Approximate values from a learned model for possibly hypothetical materials (not first-principles results)

We ran ML-HSE06 on carbon replacing arsenic in IrRhTi2As2 (Pm, No. 6) (remark: further charges may be stable) and found that its transition level above valence band (0/-1) is 0.31 eV.
When the (10-1) Zr3InN4 surface (C2/m, No. 12) is calculated with ML-r2SCAN, the work function is 2.61 eV.
We ran ML-r2SCAN on TlCuZrSe3 (P21) (remark: without LO-TO splitting) and found that its highest zone-center phonon frequency is 232 cm-1.
We ran ML-r2SCAN+rVV10 on the interface between La(111) and NiGe(210) (MnP type) (remark: this method failed a lab check) and found that its work of separation is 2.91 J/m².
When palladium replacing sulfur in CdMgBaS3 (I4/mmm, No. 139) is calculated with an ML model of the study of a defect (r2SCAN+rVV10, against HSE06's band edges, with one trapped carrier's self-interaction removed) (remark: further charges may be stable), the defect's formation energy in mid-gap, under the growth that favours it is 1.60 eV.
When GaAs0.125Sb0.875/AlAs0.125Sb0.875 on InP(110) is calculated with ML-HSE06 + spin-orbit coupling (remark: this method failed a lab check), the electron barrier from the first layer into the second is -0.02 eV.
We ran ML-HSE06+D3 on AgPH2S4 (P1, No. 1) and found that its estimated band gap is 3.46 eV.
When the Ti_Rh + Rh_Ti antisite pair in Rh2Ti3Zr (P4mm, No. 99) (charge: 0) is calculated with ML-r2SCAN, the energy to exchange two nearby atoms is 0.92 eV.
We ran ML-r2SCAN+rVV10 with HSE06 band edges on the interface between La(111) and Si-terminated La2SiO5(010) (X1 oxyorthosilicate type) and found that its electron barrier is 1.24 eV.
When the (100) HfO2 surface (Pa-3, No. 205) is calculated with ML-r2SCAN, the ionization energy is 7.25 eV.
We ran ML-r2SCAN+rVV10 on amorphous Al71Y10Sr10Si9 oxide (remark: a learned potential made the glass) and found that its Young's modulus is 116 GPa.
We ran ML-r2SCAN+rVV10 on the interface between Tl(0001) and PbF2(111) (fluorite type) (remark: this method failed a lab check) and found that its work of separation is 0.38 J/m².